Neural-network predictions for materials that may not exist (not calculations).

## amorphous aluminum hafnium lanthanum oxide (Al0.83Hf0.12La0.05O1.56)
ML-r²SCAN+rVV10 results
remark: a learned potential made the glass
ρ: 4.35 g cm⁻³